Calculated results with some random noise added

CdTe, P–Ag defect pair (P_Te–Ag_Cd) / approximate HSE06 / charge-state transition level (2-/-) referenced to the VBM 1.07 eV
alpha-Al2O3, O–C defect pair (O_i–C_Al) / approximate HSE06 / charge-state transition level (+/2+) under the CBM 6.89 eV
GaAs, S–B defect pair (S_As–B_Ga) / approximate HSE06 / binding energy Eb (neutral defects, positive means attraction) -0.3 eV
β-Ga2O3, vacancy-assisted diffusion of substitutional Ge on Ga sites, -2 charge state / approximate r2SCAN / migration barrier along [0 1 0] 3.31 eV
MgO, vacancy–vacancy defect pair (V_O–V_O) / approximate HSE06 / binding energy Eb (neutral defects, positive means attraction) -0.06 eV
2H-WS2, Cl–Cl defect pair (Cl_S–Cl_S) / approximate HSE06 / binding energy Eb ((Cl_S–Cl_S)[-] formed from Cl_S[0] + Cl_S[0] + e⁻, positive means attraction) 0.24 eV
GaN, interstitial F diffusion, -1 charge state / approximate r2SCAN / migration barrier along [0 0 1] 1.65 eV
AlN, Y–Ti defect pair (Y_Al–Ti_Al) / approximate HSE06 / binding energy Eb ((Ti_Al–Y_Al)[+] formed from Ti_Al[+] + Y_Al[0], positive means attraction) 0.36 eV
hexagonal La2O3, Hf–F defect pair (Hf_La–F_O) / approximate HSE06 (remark: a level of Hf_La(0) may be missing) / binding energy Eb ((F_O–Hf_La)[+] formed from F_O[+] + Hf_La[0], positive means attraction) 0.18 eV
monoclinic ZnGaInO4 in P2/m, F–Mg defect pair (F_i–Mg_Zn), an ordered alloy / approximate HSE06 (remark: Mg_Zn–F_i can rearrange into a lower defect; F_i can rearrange into a lower defect) / binding energy Eb (neutral defects, positive means attraction) 0.38 eV
ferroelectric orthorhombic HfO2, C–C defect pair (C_O–C_O) / approximate HSE06 (remark: a level of C_O–C_O may be missing) / charge-state transition level (-/0) referenced to the VBM 4.61 eV
h-BN in P63/mmc, C on B's site next to N on B's site / approximate HSE06 / binding energy Eb ((C_B–N_B)[0] formed from C_B[0] + N_B[0], positive means attraction) 0.78 eV
cubic Y2O3 in Ia-3, vacancy–N defect pair (V_Y–N_O) / approximate HSE06 / binding energy Eb ((N_O–V_Y)[4+] formed from N_O[4+] + V_Y[0], positive means attraction) 4.89 eV
bulk 2H-MoS2, interstitial O diffusion, neutral / approximate HSE06 / migration energy barrier Em parallel to the (0 0 1) plane 2 eV
3C-SiC in F-43m, B–Al defect pair (B_Si–Al_Si) / approximate HSE06 / charge-state transition level (-/0) referenced to the VBM -0.06 eV
monoclinic ZrO2, Ta–Cl defect pair (Ta_Zr–Cl_O) / approximate HSE06 (remark: the host may rearrange around Cl_O(+3)) / binding energy Eb ((Cl_O–Ta_Zr)[4+] formed from Cl_O[3+] + Ta_Zr[+], positive means attraction) -1.02 eV
zircon-type HfSiO4, vacancy-assisted diffusion of substitutional C on O sites, -2 charge state / approximate r2SCAN (remark: At the highest saddle the closed shell isn't the lowest electronic state) / migration barrier along [0 1 0] 4.06 eV
HfZrO4 in Pc, Ta on Hf's site next to interstitial O, an ordered alloy / approximate HSE06 (remark: the host may rearrange around Ta_Hf–O_i(0)) / binding energy Eb (neutral defects, positive means attraction) 2.53 eV
alpha-quartz GeO2 in P3121, H–Y defect pair (H_i–Y_Ge) / approximate HSE06 (remark: Y_Ge can rearrange into a lower defect) / binding energy Eb ((Y_Ge–H_i)[0] formed from Y_Ge[-] + H_i[+], positive means attraction) 1.27 eV
Si, Se–Ga defect pair (Se_Si–Ga_Si) / approximate HSE06 / binding energy Eb ((Ga_Si–Se_Si)[0] formed from Ga_Si[-] + Se_Si[+], positive means attraction) 1.25 eV
fluorite-type CaF2, interstitial Ru diffusion, +1 charge state, unpaired electrons: 3 / approximate r2SCAN (remark: 1 of the search's elastic bands or relaxations gave no result, which could hide a lower path; r2SCAN's barrier changed by -0.36 eV from the smaller supercell to the larger, so it may not be converged in the cell's size) / migration barrier in all three dimensions 2.49 eV
zinc-blende BAs, interstitial Pd diffusion, neutral / approximate HSE06 / migration barrier in all three dimensions 1.14 eV
ZnO, N–Mg defect pair (N_O–Mg_Zn) / approximate HSE06 / binding energy Eb (neutral defects, positive means attraction) -0.21 eV
anatase TiO2 in I41/amd, H–Al defect pair (H_i–Al_Ti) / approximate HSE06 / binding energy Eb ((Al_Ti–H_i)[+] formed from Al_Ti[0] + H_i[+], positive means attraction) 0.05 eV
Ge, O–vacancy defect pair (O_i–V_Ge) / approximate HSE06 / binding energy Eb (Fermi energy at the valence band edge, positive means attraction) 1.66 eV
rhombohedral TaLiO3, interstitial Au diffusion, +3 charge state / approximate r2SCAN / migration barrier in all three dimensions 2.47 eV
cubic Sc2O3, N–N defect pair (N_O–N_O) / approximate HSE06 / binding energy Eb ((N_O–N_O)[3+] formed from N_O[+] + N_O[2+], positive means attraction) 4.04 eV
ZnTe, interstitial Ti diffusion, +1 charge state, unpaired electrons: 3 / approximate HSE06 / migration barrier in all three dimensions 1.86 eV
α-quartz SiO2 in P3221, F–C defect pair (F_O–C_O) / approximate HSE06 (remark: C_O–F_O(0) has rearranged away from the named sites; the host may rearrange around F_O(0)) / binding energy Eb (neutral defects, positive means attraction) 4.61 eV
rutile SnO2 in P42/mnm, F on O's site next to Ga on Sn's site / approximate HSE06 / binding energy Eb (Fermi energy at mid-gap, positive means attraction) 0.97 eV
zircon-type ZrSiO4, P–P defect pair (P_Si–P_Si) / approximate HSE06 / binding energy Eb ((P_Si–P_Si)[2-] formed from P_Si[-] + P_Si[-], positive means attraction) -0.01 eV